Calculated results with some random noise added

Formula, Symmetry, System, Method, Remark, Result
polar orthorhombic HfO2, -, La on Hf's site next to a vacancy of O, approximate HSE06, -, binding energy with pair and constituents neutral 4.36 eV
hexagonal La2O3, P-3m1, substitutional Si on the La sublattice, approximate HSE06, -, ε(+1/-1) − E_V 4.7 eV
zinc-blende ZnTe, -, La in interstitial configuration carrying total charge +3, approximate HSE06, The r2SCAN search in the smaller supercell gave a path whose top lies 0.3 eV above this path's highest saddle in that same cell, migration barrier (in all three dimensions) 0.89 eV
orthorhombic Si2N2O, -, mobile interstitial Cl with charge -1, approximate r2SCAN, -, migration barrier (along [0 0 1]) 0.7 eV
2H-AlN, -, complex of Hf replacing an Al atom and a H_i interstitial, approximate HSE06, -, binding energy of the -1 complex 1.22 eV
GeO2, P3121, "migration of interstitial Hf, α-quartz, charge +2", approximate r2SCAN, "The program warned of excitonic_instability at the lowest form or on the highest hop, so an electronic state may not be the lowest; At the highest saddle the closed shell isn't the lowest electronic state", diffusion barrier (along [0 0 1]) 2.52 eV
alpha-Al2O3, -, complex of a C_O substitution and fluorine replacing an oxygen atom, approximate HSE06, C_O–F_O(+5) may not be converged; the host may rearrange around C_O–F_O(+5); C_O(+4) may not be converged, association energy for C_O(+4) + F_O(+1) → C_O–F_O(+5) -1.27 eV
2H-MoS2, -, O on S's site next to P on S's site, approximate HSE06, -, pair binding energy at total charge 0 -0.22 eV